Values estimated by a neural network for possibly hypothetical materials (not first-principles results):

| Compound | Method | Remark | φBn [eV] |
|---|---|---|---|
| monolayer WSSe (Se side down) on ZrSiTe | ML-r²SCAN+rVV10 with HSE06 band edges | this method failed a lab check | 1.62 |